Rough figures, taken from calculations and perturbed at random

Formula, System, Functional, Activation energy for migration (along [1 -1 0]) [eV]
HfO2, "+1 state of N_O + V_O complex, monoclinic", approximate r2SCAN, 2.47